Output of a DFT surrogate for known or invented materials (not simulated directly).

When the GaSb(110)–α-FeSi2 interface is calculated with ML-r²SCAN, the energy per unit interface area is 1.64 J/m2.
We ran ML-r²SCAN on Ti3AlC2 on GaP(001) and found that its energy per unit interface area is -0.98 J/m2.
We ran ML-r²SCAN on the ZnO(000-1)–Sr interface and found that its energy per unit interface area is -4.43 J/m2.
When PtZn on Cd2SeTe(110) is calculated with ML-r²SCAN, the energy per unit interface area is 0.93 J/m2.
When the ZnO(000-1)–PdSi interface is calculated with ML-r²SCAN, the energy per unit interface area is -0.39 J/m2.
We ran ML-r²SCAN on V on β-Ga2O3(100) and found that its energy per unit interface area is -2.17 J/m2.
We ran ML-r²SCAN on the CdS(10-10)–MnSi interface and found that its energy per unit interface area is 2.09 J/m2.
When the AlGaN2(10-10)–Pd2Ga interface is calculated with ML-r²SCAN, the energy per unit interface area is 1.96 J/m2.
We ran ML-r²SCAN on RhSb on Ge(001) and found that its energy per unit interface area is 0.63 J/m2.
When Ti3Ir on GaN(000-1) is calculated with ML-r²SCAN, the energy per unit interface area is -0.92 J/m2.
We ran ML-r²SCAN on the 3C-SiC(110)–VP interface and found that its energy per unit interface area is 2.68 J/m2.
When HfGe on GaN(0001) is calculated with ML-r²SCAN, the energy per unit interface area is 0.42 J/m2.
We ran ML-r²SCAN on the Ga2AsSb(110)–ScAs interface and found that its energy per unit interface area is 0.87 J/m2.
We ran ML-r²SCAN on the AlGaN2(10-10)–CoZn13 interface and found that its energy per unit interface area is 1.49 J/m2.
We ran ML-r²SCAN on the AlGaN2(0001)–ScIr interface and found that its energy per unit interface area is 1.21 J/m2.
We ran ML-r²SCAN on the 6H-SiC(0001)–RuB2 interface and found that its energy per unit interface area is 1.80 J/m2.
When the Cd2SeTe(110)–HfGe2 interface is calculated with ML-r²SCAN, the energy per unit interface area is 0.31 J/m2.
When the H-terminated diamond(110)–Pt3Pb interface is calculated with ML-r²SCAN, the energy per unit interface area is -0.10 J/m2.
When the SiGe(100)–YIr2 interface is calculated with ML-r²SCAN, the energy per unit interface area is 0.05 J/m2.
We ran ML-r²SCAN on the CdTe(110)–LaSn3 interface and found that its energy per unit interface area is -0.22 J/m2.
When Nb3Sn on AlGaN2(10-10) is calculated with ML-r²SCAN, the energy per unit interface area is 1.26 J/m2.
When the GaAs(110)–Hf2Au interface is calculated with ML-r²SCAN, the energy per unit interface area is 0.40 J/m2.
We ran ML-r²SCAN on the GaAs(110)–HfGa3 interface and found that its energy per unit interface area is 0.99 J/m2.
We ran ML-r²SCAN on the F-terminated diamond(100)–Sc3Si5 interface and found that its energy per unit interface area is -2.83 J/m2.